Surrogate-model predictions

With ML-r²SCAN+rVV10, we obtain for K (110) on top of C54-type TiSi2 (001) (remark: this method has passed no lab check, and failed one on pairs that react) a work of separation of 0.79 J/m².

Calculations on Fm-3m HfC(100) on R-3 NiTiO3(10-11) with ML-r²SCAN+rVV10 (remark: this method failed a lab check: work of separation) yield a work of separation of 1.46 J/m².

Calculations on Ibam Ba2ZnBi2(110) on P42/mnm GeO2(110) with ML-r²SCAN+rVV10 yield a work of separation of 1.08 J/m².

Calculations on Li (110) on top of La2SiO5 (100) with ML-r²SCAN+rVV10 (remark: this method failed a lab check: a work of adhesion's change between two substrates) yield a work of separation of 1.04 J/m².

Calculations on hexagonal Re (10-10) covered by cubic TbHg (111) with ML-r²SCAN+rVV10 yield a work of separation of 3.37 J/m².

With ML-r²SCAN+rVV10, we obtain for cubic LiF (100) covered by orthorhombic IrGe (011) (remark: this method failed a lab check: work of separation) a work of separation of 0.39 J/m².

With ML-r²SCAN+rVV10, we obtain for hexagonal Cd (0001) covered by cubic PrHg (111) a work of separation of 1.5 J/m².

With ML-r²SCAN+rVV10, we obtain for Pm-3m TiRu(100) on P213 RhSi(100) a work of separation of 4.01 J/m².